These calculated values have been blurred a little, so none is exact

approximate HSE06 predicts that Hf on Si's site next to interstitial Cu in α-quartz SiO2 has a binding energy, neutral complex from neutral partners of 0.71 eV.
approximate HSE06 gives Ga on Al's site next to Zr on Al's site in 2H-AlN a binding energy for Ga_Al(0) + Zr_Al(0) → Ga_Al–Zr_Al(0) of -0.03 eV.
approximate HSE06 predicts that a complex of Mg on the Si sublattice and Mg occupying one Si site at nearest-neighbour separation in β-Si3N4 (remark: the host may rearrange around Mg_Si–Mg_Si(-1)) has an energy lowering upon pairing, Mg_Si(-1) + Mg_Si(0) → Mg_Si–Mg_Si(-1) of 1.29 eV.
approximate HSE06 gives the Li-on-Ga substitution adjacent to one As atom in place of a host N atom in wurtzite GaN (remark: As_N–Li_Ga can rearrange into a lower defect) a fixed-charge binding energy for As_N(0) + Li_Ga(-2) → As_N–Li_Ga(-2) of 0.55 eV.
approximate HSE06 predicts that a complex of Nb replacing a Hf atom and Si replacing a Hf atom in monoclinic HfO2 (space group P21/c) has an energy lowering upon pairing, Nb_Hf(+1) + Si_Hf(0) → Nb_Hf–Si_Hf(+1) of 0.51 eV.
approximate HSE06 predicts that a Sn atom occupying a Si site paired with a C_i interstitial in diamond cubic Si has a pair binding energy at total charge -1 of 0.58 eV.
approximate HSE06 predicts that the V_O-V_Ti pair in tetragonal SrTiO3 (space group I4/mcm) (remark: sensitive to the host's soft mode; the perfect host can distort, which the reference lacks; the host may rearrange around v_O–v_Ti(+2); a lower state of v_O–v_Ti(+2) may be missing; the host may rearrange around v_Ti(0); v_Ti can rearrange into a lower defect) has a complex binding energy for total charge +2 of 0.84 eV.
approximate HSE06 gives the nearest-neighbour pair of Nb on the Ti sublattice and the Al_Ti substitutional defect in anatase TiO2 (space group I41/amd) a binding energy of the complex formed via Al_Ti(0) + Nb_Ti(+1) → Al_Ti–Nb_Ti(+1) of 0.33 eV.
approximate HSE06 predicts that Ca substituting for La immediately neighbouring Si substituting for Al in rhombohedral LaAlO3 has an energy gain upon Ca_La(-1) + Si_Al(+1) → Ca_La–Si_Al(0) of 0.09 eV.
approximate HSE06 predicts that F occupying one O site with N substituting for O as its nearest neighbour in cubic Y2O3 (space group Ia-3) has a E_B (neutral) of 3.03 eV.
approximate HSE06 predicts that N on O's site next to a vacancy of Ga in InGaZnO4 (space group P2/m) (an ordered alloy) (remark: the host may rearrange around N_O–v_Ga(+1); the host may rearrange around v_Ga(0); v_Ga can rearrange into a lower defect) has a binding energy associated with N_O(+1) + v_Ga(0) → N_O–v_Ga(+1) of 4.67 eV.
approximate HSE06 gives the nearest-neighbour pair of the La_Al substitutional defect and C at a site normally held by Al in alpha-Al2O3 (space group R-3c) (remark: C_Al–La_Al(-5) can rearrange into a lower defect; C_Al–La_Al(-5) has rearranged away from the named sites; the host may rearrange around C_Al–La_Al(-5); C_Al–La_Al(-5) may not be converged; the host may rearrange around C_Al(-3)) a binding energy (positive if they attract) (Fermi level at the conduction band's bottom) of 3.8 eV.
approximate HSE06 gives F on O's site next to Zn on In's site in bixbyite In2O3 (space group Ia-3) an association energy for F_O(+1) + Zn_In(0) → F_O–Zn_In(+1) of 0.28 eV.
approximate HSE06 predicts that a Zn vacancy beside Ag replacing a Zn atom in wurtzite ZnO (space group P63mc) has a binding energy of the neutral pair of 1.11 eV.
approximate HSE06 predicts that scandium at a silicon site paired with a carbon vacancy in 4H-SiC has a binding energy of the complex formed via Sc_Si(-1) + v_C(-1) → Sc_Si–v_C(-2) of 2.51 eV.
approximate HSE06 gives one Hf atom in place of a host La atom adjacent to the Hf-on-La substitution in hexagonal La2O3 a binding energy of the pair in charge state +2 of 0.08 eV.
approximate HSE06 gives one Zn atom in place of a host Ga atom next to a vacant P site in 3C-GaP (remark: v_P can rearrange into a lower defect) a complex binding energy, Zn_Ga(-1) + v_P(+1) → Zn_Ga–v_P(0) of 1.09 eV.
approximate HSE06 gives the N-on-Te substitution as a nearest neighbour of an empty Zn lattice site in zinc-blende ZnTe (remark: N_Te–v_Zn(+2) can rearrange into a lower defect; the host may rearrange around N_Te–v_Zn(+2); N_Te–v_Zn can rearrange into a lower defect) a binding energy (positive if they attract) (Fermi level at the valence band's top) of 0.61 eV.
approximate HSE06 gives a nearest-neighbor pair of a Na atom occupying a Cd site and Ga replacing a Cd atom in zinc-blende CdTe a binding energy when E_F lies at mid-gap of 0.55 eV.
approximate HSE06 predicts that C at an As site paired with C at an As site in zinc-blende AlAs has a binding energy for all-neutral constituents of -0.98 eV.
approximate HSE06 predicts that a complex of indium substituting for tin and a missing tin atom in alpha-SnO (space group P4/nmm) has a binding energy (positive if they attract) (In_Sn(-1) + v_Sn(-2) + 2 h⁺ → In_Sn–v_Sn(-1)) of 0.44 eV.
approximate HSE06 predicts that La occupying one Zr site immediately neighbouring a single La atom replacing Zr in monoclinic ZrO2 (space group P21/c) (remark: the host may rearrange around La_Zr–La_Zr(+2); the host may rearrange around La_Zr(+1)) has a reaction energy gain for La_Zr(+1) + La_Zr(+1) → La_Zr–La_Zr(+2) of 0.56 eV.
approximate HSE06 predicts that the N_C-S_C complex in diamond has an energy lowering upon pairing, N_C(0) + S_C(+1) → N_C–S_C(+1) of 3 eV.
approximate HSE06 predicts that a complex of the germanium vacancy and an oxygen interstitial in SiGe, ordered as zinc blende (the real alloy is random) (remark: v_Ge–O_i(-2) can rearrange into a lower defect; the host may rearrange around v_Ge–O_i(-2); v_Ge–O_i can rearrange into a lower defect; v_Ge(-2) can rearrange into a lower defect) has a pair binding energy (v_Ge(-2) + O_i(0) → v_Ge–O_i(-2)) of 2.47 eV.